Estimates for ideal, clean interfaces

Cu2MgSiS4(010) deposited on TaON(111)
functional: surrogate r2SCAN+rVV10
work of separation: 0.86 J/m²

Bi(0001) bonded to trigonal boria-structured B2O3(01−11)
functional: surrogate r2SCAN+rVV10
remark: this method failed a lab check: a work of adhesion's change between two substrates
work of separation: 0.2 J/m²